Estimated by a model fitted to DFT

With ML-estimated r2SCAN+rVV10, we obtain for Fd-3m HfW2(110) on Pnnm Zr2Se(100) a work per unit area to separate the interface into two free surfaces of 2.9 J m-2.
With ML-estimated r2SCAN+rVV10, we obtain for Fe(110)/Sr-terminated SrSnO3(010) (remark: this method failed a lab check: a work of adhesion's change between two substrates) a reversible work per unit area to separate the interface into two free surfaces of 1.3 J m-2.
Calculations on P4/mmm CoPt(101) on R-3m RbSmS2(0001) with ML-estimated r2SCAN+rVV10 (remark: this method failed a lab check: work of separation) yield a work per unit area to separate the interface into two free surfaces of 0.4 J m-2.
With ML-estimated r2SCAN+rVV10, we obtain for trigonal SrMg2As2(10-11)/trigonal BaMg2Sb2(0001) a work per unit area to separate the interface into two free surfaces of 0.9 J m-2.
Calculations on orthorhombic YGe(001)/tetragonal TaRu(110) with ML-estimated r2SCAN+rVV10 yield a work per unit area to separate the interface into two free surfaces of 2.9 J m-2.
With ML-estimated r2SCAN+rVV10, we obtain for body-centered cubic Nb(100)/monoclinic MoO2(10-1) a work per unit area to separate the interface into two free surfaces of 3.2 J m-2.
Calculations on monoclinic TaSb2(001)/tetragonal Hf3Ge2(110) with ML-estimated r2SCAN+rVV10 yield a work per unit area to separate the interface into two free surfaces of 3.7 J m-2.
Calculations on Sr(111) on MoB(112) (α-MoB structure) with ML-estimated r2SCAN+rVV10 (remark: this method has passed no lab check, and failed one on pairs that react) yield a reversible work per unit area to separate the interface into two free surfaces of 2.2 J m-2.
Calculations on Im-3m Fe(110) on P-3m1 NiTe2(0001) with ML-estimated r2SCAN+rVV10 yield a work per unit area to separate the interface into two free surfaces of 2.2 J m-2.
Calculations on rhombohedral Sb2Te3(0001)/trigonal SrGeTeO6(11-22) with ML-estimated r2SCAN+rVV10 yield a work per unit area to separate the interface into two free surfaces of 0.4 J m-2.
Calculations on trigonal ZrTe2(0001)/hexagonal ZrB2(11-20) with ML-estimated r2SCAN+rVV10 yield a work per unit area to separate the interface into two free surfaces of 1 J m-2.
Calculations on F-43m SiC(110) on F-43m BN(100) with ML-estimated r2SCAN+rVV10 yield a work per unit area to separate the interface into two free surfaces of 2.5 J m-2.
Calculations on L12-ordered CuAu3(110)/tetragonal AgLaOS(001) with ML-estimated r2SCAN+rVV10 (remark: this method failed a lab check: work of separation) yield a work per unit area to separate the interface into two free surfaces of 1.9 J m-2.
With ML-estimated r2SCAN+rVV10, we obtain for cubic NbN(100)/monoclinic LaTaO4(001) (remark: this method failed a lab check: work of separation) a work per unit area to separate the interface into two free surfaces of 1.1 J m-2.
Calculations on α-Ga(001)/TaN(11-20) (P-6m2) with ML-estimated r2SCAN+rVV10 yield a work per unit area to separate the interface into two free surfaces of 2.7 J m-2.
Calculations on hexagonal Hf5Ge3(10-11)/tetragonal InGaP2(112) [zincblende (110)] with ML-estimated r2SCAN+rVV10 (remark: this method failed a lab check: work of separation) yield a work per unit area to separate the interface into two free surfaces of 2.2 J m-2.
Calculations on Fm-3m ScSe(100) on Pm-3n Nb3Pt(100) with ML-estimated r2SCAN+rVV10 yield a work per unit area to separate the interface into two free surfaces of 2.2 J m-2.
With ML-estimated r2SCAN+rVV10, we obtain for perovskite Ti3AlN(100)/monoclinic CuAl(10-1) a work per unit area to separate the interface into two free surfaces of 2.8 J m-2.
Calculations on TiO2(101) (P4_2/mnm)/wurtzite-stannite Cu2CdSiSe4(110) with ML-estimated r2SCAN+rVV10 yield a work per unit area to separate the interface into two free surfaces of 0.3 J m-2.
With ML-estimated r2SCAN+rVV10, we obtain for cubic GaAs(111)A/rhombohedral SrUO4(01-12) a work per unit area to separate the interface into two free surfaces of 1.3 J m-2.
With ML-estimated r2SCAN+rVV10, we obtain for P6/mmm HfB2(0001) on Pmmn Cu3Al(100) a work per unit area to separate the interface into two free surfaces of 4.2 J m-2.
With ML-estimated r2SCAN+rVV10, we obtain for cubic SrHg(110)/hexagonal Hf5Ge3(10-10) a work per unit area to separate the interface into two free surfaces of 2.2 J m-2.
Calculations on Y(0001)/baddeleyite-structured HfO2(−111) with ML-estimated r2SCAN+rVV10 (remark: this method failed a lab check: a work of adhesion's change between two substrates) yield a reversible work per unit area to separate the interface into two free surfaces of 1.9 J m-2.
Calculations on Cmcm Ta3N5(110) on I41/amd TiO2(112) with ML-estimated r2SCAN+rVV10 yield a work per unit area to separate the interface into two free surfaces of 1.3 J m-2.